Estimates from a network trained on simulations for known or invented materials (not calculations)

ML-r²SCAN with hybrid band edges run on amorphous Y0.9La0.1O1.5 on Ge (remark: a learned potential made the glass; this method failed a lab check) finished: electron barrier = 2.48 eV
ML-r²SCAN with hybrid band edges run on InAlAs2/a-Nb0.7Ge0.3O2.35 interface (remark: a learned potential made the glass; this method failed a lab check) finished: electron barrier = 0.58 eV
ML-r²SCAN with hybrid band edges run on Ge/a-Ge0.7Ga0.3O1.85 interface (remark: a learned potential made the glass; this method failed a lab check) finished: electron barrier = 1.04 eV
ML-r²SCAN with hybrid band edges run on amorphous DyAlO3 on 4H-SiC (remark: a learned potential made the glass; this method failed a lab check; 4f levels left out) finished: electron barrier = 0.62 eV